Surrogate-model predictions

- Ba₂BiSbO₆(011̄2)/tetragonal GeO₂(110): estimated r2SCAN+rVV10 work of separation 0.9 J/m²
- tetragonal BaTiO₃(210)/TlBiS₂(101̄4): estimated r2SCAN+rVV10 work of separation 1.1 J/m²
- ZrSi(010)/Ru(101̄1): estimated r2SCAN+rVV10 work of separation 5 J/m²
- NbP(101)/Ti₃Ge(101): estimated r2SCAN+rVV10 work of separation 3.9 J/m²
- VIr₃(110)/Pt₂Ge(101̄0): estimated r2SCAN+rVV10 work of separation 4.2 J/m²
- Sc(0001) on ThO2(111) (fluorite structure): estimated r2SCAN+rVV10 (remark: this method failed a lab check: a work of adhesion's change between two substrates) work of separation 1.5 J/m²
- CaF₂(110)/Sr₂B₂O₅(001): estimated r2SCAN+rVV10 work of separation 1.6 J/m²
- K(110)/Hf-terminated SrHfO₃(101) (orthorhombic perovskite type) stack: estimated r2SCAN+rVV10 (remark: this method failed a lab check: a work of adhesion's change between two substrates) work of separation 0.7 J/m²